Surrogate-model predictions (not first-principles results)

[ML-r²SCAN] AuCu6In3Tb7 in No. 221: elastic stiffness constant C12 = 56 GPa
[ML-r2SCAN+rVV10] Mn2O3Ta in No. 11: N(EF) = 0.096 per eV per atom
[ML-r²SCAN] AuCa2Pt3Si4 in No. 115: plasmonic quality factor −ε1/ε2 at 633 nm = 0.73
[ML-r²SCAN] EuLiLuSe3 in No. 12: density = 6.50 g/cm3
[ML-r2SCAN+rVV10] Br6K2LiSc in No. 225: valence band DOS mass = 5.4 m_e
[ML-r²SCAN] Ge2MgNi3 in No. 194: absorption cross section per unit volume of a small sphere in water from 400 to 700 nm = 20.8 μm²/μm³
[ML-r2SCAN+U] F6IrNi in No. 148, temperature: 300 K: frequency ω at which the normalized cumulative κL reaches 50% = 58.3 cm⁻¹
[ML-r2SCAN+rVV10] C9H18N4O6 in P1: elastic stiffness constant C13 = 16 GPa